Predictions of a model fitted to DFT for materials that may not exist:

an ML model of a dielectric-dependent hybrid + spin-orbit coupling predicts that the junction between Ba0.5Sr0.5Hf0.25Ge0.75O3 and potassium niobate, strained to NaSbO3 (001) (remark: this method failed a lab check) has a ΔEv (Ba0.5Sr0.5Hf0.25Ge0.75O3 relative to KNbO3) of 0.14 eV.
ML-DFT-r2SCAN predicts that Rh2YC2Sb (I4/mmm, tetragonal) has a B0 of 154 GPa.
ML-DFT-PBEsol predicts that Ni2CuSe4 (P4/mmm, tetragonal) has a B0 of 92 GPa.
ML-r²SCAN with HSE06 band edges gives Si substituting for Al (SiAl) in ordered In0.5Al0.5N (Pmc21, orthorhombic) (remark: further charges may be stable) a donor level (0/+) above Ev of 2.44 eV.
ML-r²SCAN+rVV10 gives RaSi2P2 (P42mc, tetragonal) an average lattice thermal conductivity κL at room temperature without isotope scattering (Boltzmann transport equation, r2SCAN) of 3.8 W/(m K).
ML-DFT-HSE06 predicts that Fr3Rb6Li4BeSi3F27 (P1) has a predicted band gap of 8.25 eV.
ML-DFT-r2SCAN predicts that ReMo5YSe8 (P1, triclinic) has a formation enthalpy of -0.80 eV atom⁻¹.
ML-DFT-r2SCAN predicts that ScNiSi on a gallium arsenide (110) substrate has a specific interfacial energy of 0.41 J/m^2.
ML-DFT-r2SCAN predicts that Hf3Nb14Co4Te15 (P-6m2) has a formation enthalpy of -0.50 eV atom⁻¹.
ML-DFT-HSE06 predicts that VRbOF3 (Pbam, orthorhombic) has a predicted band gap of 4.32 eV.
ML-DFT-HSE06 gives the Li2NaCoC6N6(100) surface (P21/c, monoclinic) (from the bulk band edges) an ionization potential of 9.03 eV.
ML-r²SCAN+rVV10 with HSE06 band edges gives tellurium dioxide (101) with a palladium(001) overlayer an n-SBH of 1.94 eV.
ML-DFT-r2SCAN gives PbZrLi2Ba3F14 (I-4, tetragonal) a hole mass of 13.1 m₀.
ML-r²SCAN with HSE06 band edges predicts that the As vacancy (VAs) in ordered GaSb0.5As0.5 (Pna21, orthorhombic) (in the growth environment that most promotes this defect) (remark: further charges may be stable) has an energy of defect formation with the Fermi level at the gap centre of 2.26 eV.
ML-DFT-r2SCAN predicts that the Ir host with F solute at T = 400 K has an intergranular segregation free energy of -1.61 eV.
an ML model of a dielectric-dependent hybrid + spin-orbit coupling gives KNbO3/Sr0.5Ca0.5ZrO3 on Ba0.5Ca0.5HfO3(001) (remark: this method failed a lab check) a ΔEc (Sr0.5Ca0.5ZrO3 relative to KNbO3) of 2.54 eV.
ML-DFT-r2SCAN predicts that Ta6CN2 (P312, trigonal) has a Drude plasma frequency calculated with r2SCAN of 3.27 eV.
ML-DFT-HSE06 gives Ho3Sb3Hf2O16 (Im-3m, cubic) a formation enthalpy of -2.72 eV atom⁻¹.
ML-r²SCAN+rVV10 predicts that amorphous 42ZrO2-38SnO2-20MgO (mol%) (remark: a learned potential made the glass) has a Young's modulus E of 131 GPa.
ML-r²SCAN+rVV10 gives ordered SrS0.75Se0.25 (P2/c, monoclinic) (remark: without LO-TO splitting) a highest phonon wavenumber at q = 0 (without LO–TO splitting) of 241 cm^-1.
ML-DFT-r2SCAN gives Zr3DyN2 (P63/mmc, hexagonal) (remark: 4f levels left out) a predicted band gap of 0.00 eV.
ML-DFT-r2SCAN gives the Ni7HfB5(100) surface (P21/c, monoclinic) a surface energy per unit area of 2.49 J/m^2.
ML-DFT-r2SCAN gives Th3Y2Ca3O12 (Ia-3d, cubic) a formation enthalpy of -3.67 eV atom⁻¹.
ML-r²SCAN+rVV10 gives monolayer BiOI on VTe2 an unrelaxed W_sep of 0.23 J/m^2.
ML-r²SCAN+rVV10 gives BaTm2Sc3Sb3Te5 (P31m) a modulus of rigidity (G) of 26.5 GPa.
ML-DFT-r2SCAN predicts that CsLaNpO6 (P312) has a hole mass of 9.5 m₀.
ML-r²SCAN+rVV10 gives the ML titanium trisulfide/aluminum(111) interface an unrelaxed W_sep of 1.41 J/m^2.
ML-DFT-r2SCAN predicts that Cr4Na2Rb3Cs3N16 (C2/m, monoclinic) has a conduction-band effective mass of 5.2 m₀.
ML-r²SCAN+U+rVV10 on a learned potential's paths predicts that migration of the Na vacancy in CoNaK2Cl6 (Immm, orthorhombic) (ion charge: 1, path: the easiest) has a diffusion barrier of 0.86 eV.
ML-r²SCAN+rVV10 predicts that Ag4NiSb3Te4 (F-43m, cubic) has a plasma frequency of 3.11 eV.
ML-DFT-r2SCAN gives the neutral S vacancy (VS) in SnSr3SeS3 (Cm, monoclinic) (in the sulfur-rich limit) an E_form of 3.81 eV.
ML-r²SCAN+rVV10 with HSE06 band edges gives bixbyite-structured indium oxide (110) with an iridium(111) overlayer an n-SBH of 0.13 eV.